Task: estimate the ML-r2SCAN result for InPd5Y2 (space group No. 107).
Answer: interband imaginary permittivity ε″ at 1.5 eV 25.6

Task: estimate the ML-r2SCAN+rVV10 result for BaGeP (space group No. 12).
Answer: interband imaginary permittivity ε″ at 1.5 eV 7.9